Machine-learning estimates, not calculations

Si₂N₂O(010) with a GaBO₃(10-14) overlayer; surrogate r²SCAN+rVV10; ideal work of separation (W_sep) 1.2 J/m^2
P63/mmc Ti3SiC2(0001) on Fm-3m NbN(100); surrogate r²SCAN+rVV10; ideal work of separation (W_sep) 3.5 J/m^2
hexagonal BN(0001) with a TaP(103) overlayer; surrogate r²SCAN+rVV10 (remark: this method failed a lab check: work of separation); ideal work of separation (W_sep) 0.4 J/m^2
Be(0001) on GaN(10−10) (wurtzite structure); surrogate r²SCAN+rVV10 (remark: this method failed its lab check); separation work 1.9 J/m^2